titanium carbide (100) contact to single-layer gallium telluride; ML-r2SCAN+rVV10 with HSE06 band edges (remark: this method failed a lab check); electron injection barrier: 0.91 eV
Hg₀.₅Cd₀.₅S/In₀.₂₅Al₀.₆₈₇₅Ga₀.₀₆₂₅As interface on InP(001); ML-HSE06+SOC (remark: this method failed a lab check); barrier height for holes going from the first layer to the second layer: -0.67 eV